Rough figures, taken from calculations and perturbed at random

With approximate hybrid DFT (HSE06), we obtain for a Mg dopant on a Hf site adjacent to a La dopant on a Hf site in ferroelectric orthorhombic hafnium dioxide (remark: the host may rearrange around Mg_Hf(0)) a complex binding energy (La(Hf)⁻¹ + Mg(Hf)⁰ -> (La(Hf)–Mg(Hf))⁻¹, isolated defects minus complex) of 0.99 eV.